Surrogate-model predictions

## alpha-quartz SiO2 in P3221, complex of interstitial Fe and a Li_i interstitial
ML-estimated HSE06 results
remark: shallow levels aren't counted
CBM-referenced depth of ε(+1/-1): 1.35 eV